Machine-learning estimates, not calculations

P63/mmc Ti2GaN(0001) on Im-3m Nb(111)
functional: ML-r2SCAN+rVV10
work of separation: 4.01 J/m²

P-6m2 LiPd(10-11) on P63/mmc Mg(0001)
functional: ML-r2SCAN+rVV10
work of separation: 2.1 J/m²

SrMg2N2(0001)/MgF2(100) stack
functional: ML-r2SCAN+rVV10
work of separation: 0.62 J/m²

Zn(0001) on top of SnO2-ended BaSnO3(001) (cubic perovskite structure)
functional: ML-r2SCAN+rVV10
remark: this method failed a lab check: a work of adhesion's change between two substrates
work of separation: 1.12 J/m²

RuSb2(101)/Ba2ZrS4(001) stack
functional: ML-r2SCAN+rVV10
work of separation: 0.89 J/m²

I4/mmm HfH2(112) on Pa-3 PtP2(110)
functional: ML-r2SCAN+rVV10
remark: this method failed a lab check: work of separation
work of separation: 2.96 J/m²

LuIr2(111)/Ti2GaN(10-11) stack
functional: ML-r2SCAN+rVV10
work of separation: 3.98 J/m²

Re(0001) on CeO2(111) (fluorite structure)
functional: ML-r2SCAN+rVV10
remark: this method failed a lab check: a work of adhesion's change between two substrates
work of separation: 2.22 J/m²

ZrH2(101)/AlGaN2(100) [wurtzite (11-20)] stack
functional: ML-r2SCAN+rVV10
remark: this method failed a lab check: work of separation
work of separation: 1.71 J/m²

LiH(100)/BiOCl(001) stack
functional: ML-r2SCAN+rVV10
work of separation: 0.35 J/m²

YGe3(010)/Pd(110) stack
functional: ML-r2SCAN+rVV10
work of separation: 4.59 J/m²

Ag3Sn(001)/LaCu2(0001) stack
functional: ML-r2SCAN+rVV10
work of separation: 2.03 J/m²